two-layer YSiTe3 by ML-r²SCAN+rVV10 (remark: this method failed a lab check) => ideal work of separation 0.251 J/m²
Ca3Ag2Sn (P-3m1, no. 164) by ML-PBEsol => estimated band gap 0.00 eV
Y3Re2O10 (C2/m, no. 12) by ML-r²SCAN and HSE06 => static dielectric constant κ 23.1
Sr6CaRu2O12 (C2/m, no. 12) by ML-r²SCAN+U (remark: without LO-TO splitting) => ω_max(Γ) 775 cm-1
C9H16O (P3_1, no. 144) by ML-r²SCAN+rVV10 => G 5.2 GPa
BN(100) [F-43m] with a TlSbTe2(0001) [R-3m] overlayer by ML-r²SCAN+rVV10 (remark: this method failed a lab check) => work of separation W_sep 0.45 J/m²
Rb2Tm (P6_3/mmc, no. 194), (11-20) surface by ML-r²SCAN+rVV10 => vacuum work function 2.28 eV
Mg5SeO4 (C2/m), interstitial Se by ML-DD-RSH-CAM (remark: further charges may be stable) => (+/0) level relative to the valence band maximum 1.63 eV